Please note that all values here are machine-learned estimates of the indicated method's results, not actual calculations or measurements. Some random noise has been added.

For the interface segregation energy for the Pd_i defect at the boundary between Si(001) and a film of Lu5Si3 (remark: an idealized interface), the surrogate r2SCAN value is -2.35 eV.
For the nearest-neighbour pair of a single Mn adatom and substitutional Mg on the Mo site in monolayer MoS2, we find the surrogate HSE06 pair binding energy (neutral charge states, negative if unbound) to be 2.9 eV.
For S substituting for Ge at the Ge(001) face beneath a layer of amorphous Ga2O3 (remark: an idealized interface; a learned potential made the glass), surrogate r2SCAN gives the segregation energy (minimum dopant energy over interface sites minus its energy within the semiconductor) as -1.04 eV.
The predicted neutral-pair binding energy (positive when the pair is more stable than its separate neutral parts) for a single Ru interstitial as a nearest neighbour of one Co atom in place of a host Ge atom in SiGe, ordered as zinc blende (the real alloy is random), using surrogate HSE06, is 1.55 eV.
[surrogate HSE06] The pair dissociation energy (energy needed to split the neutral pair into isolated neutral defects) for Sb occupying one O site with Sb at a site normally held by O as its nearest neighbour in zircon, ZrSiO4 is about 1.79 eV.
At the surrogate r2SCAN+rVV10 level, the relaxed separation work for the Mo(110)/Sr-ended SrHfO3(010) (orthorhombic perovskite structure) interface after the addition of a sheet density of 1.1e15 Cl atoms per cm² (remark: this method failed a lab check: a work of adhesion's change between two substrates) is 0.6 J/m².
Our surrogate HSE06 estimate of the pairing energy (isolated neutral defects minus neutral pair, positive if bound) for the F-on-Ge substitution as a nearest neighbour of Al at an interstitial site in SiGe (F-43m) is about 4.1 eV.
Modelling an interstitial N atom at the buried interface of Yb-covered Si(001) (remark: an idealized interface) with surrogate r2SCAN, one finds that the best-site segregation energy (interface minus semiconductor interior) is -2.8 eV.
Surrogate r2SCAN | vanadium at an interstitial site located at the Si(111)/Cr boundary (remark: an idealized interface) | segregation energy per atom (most stable interface position minus a position inside the semiconductor) | about -3.08 eV
Checked the surrogate r2SCAN relaxed work of separation for the TiN(001)/CoSi(110) (FeSi structure) interface after the addition of 7.4e14 atoms/cm² of H (remark: not checked against measurements) and got 0.20 J/m2.
Surrogate r2SCAN segregation energy for the In-on-Si substitution at the ZrNi3 (relaxed from COD 1523228)/Si(001) interface (remark: an idealized interface): -1.3 eV.
For the overall cluster binding energy (all species neutral, positive when more stable than the fully separated parts) of a monovacancy with two Se and two P substituted in its first shell in Ge (Fd-3m), surrogate HSE06 yields 7.38 eV.
